Estimates from a network trained on simulations for known or invented materials.

CsEr2Ag3Se5 [Cmcm] was studied in ML-r2SCAN+rVV10, where its hole mass equals 0.58 m_0. Yttrium on the tin site in chalcopyrite BeSnP2 was studied in ML-r2SCAN with HSE06 band edges (remark: further charges may be stable), where its (0/-1) defect level above the top of the valence band equals 0.10 eV.